Estimates, from a fitted model

For each compound: ML-estimated melting point [K]; ML-estimated highest phonon frequency ω_max [cm⁻¹]; ML-estimated bulk modulus [gigapascals]
EuLaSi4N7 = 2200 1050 166
Tl2Ge(SiSe3)2 = 820 487 21.8
K3BiCl6 = 760 254 15.3
Rb0.61Cs1.39TeBr6 = 940 201 13.4
PrSbO4 = 2000 737 140
CaBrCl = 1000 251 21.2
CoRh2P = 1500 367 219
Rb3ZnBr5 = 790 193 12.3